Ag$_{2}$HgGeS$_{4}$ in I$\bar{4}$ by ML-DFT (r2SCAN) -> mean linear thermal expansion at 300 K 6.4 ppm/K
Ti$_{3}$Br$_{2}$ in Fddd by ML-r2SCAN, quasi-harmonic to first order -> mean linear thermal expansion at 300 K by r2SCAN 16.3 10⁻⁶/K
V$_{12}$RhAu$_{3}$ in Pmm2 by ML-DFT (r2SCAN) -> mean linear thermal expansion at 300 K 8.6 ppm/K
Zn$_{3}$Ba in Pmmn by ML-DFT (r2SCAN) -> mean linear thermal expansion at 300 K 22.6 ppm/K
BiPO$_{3}$ in P2$_{1}$/c by ML-r2SCAN, quasi-harmonic to first order -> mean linear thermal expansion at 300 K by r2SCAN 13.2 10⁻⁶/K
Sm$_{12}$Y$_{2}$Al$_{18}$CrGa$_{18}$ in Im$\bar{3}$m by ML-r2SCAN, quasi-harmonic to first order -> mean linear thermal expansion at 300 K by r2SCAN 13.7 10⁻⁶/K
RbCaVPb$_{3}$O$_{7}$ in P$\bar{1}$ by ML-r2SCAN, quasi-harmonic to first order -> mean linear thermal expansion at 300 K by r2SCAN 15.1 10⁻⁶/K
GaPd$_{2}$Be$_{15}$ in P$\bar{6}$m2 by ML-r2SCAN, quasi-harmonic to first order -> mean linear thermal expansion at 300 K by r2SCAN 11.8 10⁻⁶/K
Hf$_{4}$Co$_{2}$Al$_{5}$ in P2/m by ML-r2SCAN, quasi-harmonic to first order -> mean linear thermal expansion at 300 K by r2SCAN 9.1 10⁻⁶/K
La$_{6}$Y$_{2}$Mg$_{23}$Ti$_{2}$Si$_{3}$ in P3m1 by ML-r2SCAN, quasi-harmonic to first order -> mean linear thermal expansion at 300 K by r2SCAN 14.9 10⁻⁶/K
Pd$_{9}$Cu$_{2}$Al in P4/mmm by ML-DFT (r2SCAN) -> mean linear thermal expansion at 300 K 12.7 ppm/K
SmCuIn2 in Cmcm by ML-r2SCAN, quasi-harmonic to first order -> mean linear thermal expansion at 300 K by r2SCAN 16.1 10⁻⁶/K
ZrNb$_{2}$N$_{3}$ in P$\bar{3}$m1 by ML-r2SCAN, quasi-harmonic to first order -> mean linear thermal expansion at 300 K by r2SCAN 6.8 10⁻⁶/K
GaLiP2S6 in #163 by ML-r2SCAN+rVV10, quasi-harmonic to first order -> mean linear thermal expansion at 300 K by r2SCAN 16.6 10⁻⁶/K
Ta$_{6}$Cr$_{2}$In$_{9}$Ir$_{4}$O$_{32}$ in P$\bar{6}$m2 by ML-DFT (r2SCAN) -> mean linear thermal expansion at 300 K 5.8 ppm/K
CaCu$_{8}$Ag$_{6}$Ge$_{3}$ in I4/mmm by ML-r2SCAN, quasi-harmonic to first order -> mean linear thermal expansion at 300 K by r2SCAN 20.0 10⁻⁶/K
Ta2AlFe3Ru6 in R-3m by ML-r2SCAN, quasi-harmonic to first order -> mean linear thermal expansion at 300 K by r2SCAN 7.0 10⁻⁶/K
diarsenic trisulfide in P2$_{1}$/c by ML-r2SCAN+rVV10 -> mean linear thermal expansion at 300 K 14.3 ppm/K
Cr$_{5}$B$_{3}$ in I4/mcm by ML-DFT (r2SCAN) -> mean linear thermal expansion at 300 K 5.8 ppm/K
Ti$_{2}$Au$_{4}$C$_{5}$ in R$\bar{3}$m by ML-r2SCAN, quasi-harmonic to first order -> mean linear thermal expansion at 300 K by r2SCAN 10.5 10⁻⁶/K
TaB$_{3}$Ti$_{6}$Zn$_{2}$ in P3m1 by ML-r2SCAN, quasi-harmonic to first order -> mean linear thermal expansion at 300 K by r2SCAN 7.8 10⁻⁶/K
H$_{2}$SiGa in Fm$\bar{3}$m by ML-r2SCAN, quasi-harmonic to first order -> mean linear thermal expansion at 300 K by r2SCAN 23.4 10⁻⁶/K
magnesium difluoride in Fm$\bar{3}$m by ML-DFT (r2SCAN) -> mean linear thermal expansion at 300 K 16.6 ppm/K
hexagonal perovskite Ba$_{5}$Ta$_{4}$O$_{15}$ by ML-DFT (r2SCAN) -> mean linear thermal expansion at 300 K 11.1 ppm/K
HfGe in Pnma by ML-DFT (r2SCAN) -> mean linear thermal expansion at 300 K 9.1 ppm/K
ThGa3B2 in P6/mmm by ML-DFT (r2SCAN) -> mean linear thermal expansion at 300 K 13.3 ppm/K
Ag$_{2}$ZnSiS$_{4}$ in P1 by ML-r2SCAN, quasi-harmonic to first order -> mean linear thermal expansion at 300 K by r2SCAN 8.3 10⁻⁶/K
Li5BiO in Fdd2 by ML-r2SCAN, quasi-harmonic to first order -> mean linear thermal expansion at 300 K by r2SCAN 27.4 10⁻⁶/K
ordered In$_{0.125}$Al$_{0.875}$N in Cm by ML-DFT (r2SCAN) -> mean linear thermal expansion at 300 K 3.2 ppm/K
HfVIr in Pnma by ML-DFT (r2SCAN) -> mean linear thermal expansion at 300 K 6.5 ppm/K
Sr$_{4}$CaAg in P4/mmm by ML-r2SCAN, quasi-harmonic to first order -> mean linear thermal expansion at 300 K by r2SCAN 19.5 10⁻⁶/K
Sr3Nb2NiO9 in Cc by ML-r2SCAN+U -> mean linear thermal expansion at 300 K 10.0 ppm/K